Estimates, from a fitted model

For each compound: ML-estimated Debye temperature [K]; ML-estimated elastic modulus [GPa]; ML-estimated isotropic shear modulus [GPa]; ML-estimated thermal conductivity [W/(m K)]
W5Ni2B4 | 502 480 192 25.8
In6Cr6Y | 317 130 52 2.80
HfK4Se4 | 154 18.5 7.1 0.91
Ag6Ca2P5 | 230 86 32.6 13.0
Y2NaF7 | 424 100 39.5 3.05
Ho0.02Gd0.98Sn3 | 193 54 20.2 20.3
orthorhombic SbMg [Pbca] | 248 58 23.6 2.86
Cu0.03PS1.97O0.03 | 202 20.3 8.0 2.76
MoGe1.84Sb0.16 | 473 265 113 4.80
GeSb4S7 | 229 43.8 18.5 1.07
VInSb | 229 100 40.0 3.56
Si2Eu3Te6 | 167 40.1 16.0 1.09
Cr4GdSb6 | 269 115 46.7 3.90
VSrHSiO5 | 503 139 54 2.87
PbSr2Y | 179 44.1 17.7 0.90
Li0.078ZrAs1.58Se0.312 | 340 144 58 4.25
AlNbKF9 | 319 46.9 19.1 1.57
hexagonal TbScBa [P-62m] | 154 32.6 13.2 3.17
orthorhombic LuNi0.68Si3.0987Ge0.0313 [Cmmm] | 474 192 78 22.5
Li0.88Nb3N3.82O0.18 | 553 367 152 25.4
Cu3Mn2O7 | 450 145 56 3.42
CrAs2 [C2/m] | 428 196 83 6.7
WSi0.84B3.36 | 694 445 186 39.0
Nb5Ge1.02P1.98 | 420 286 109 13.1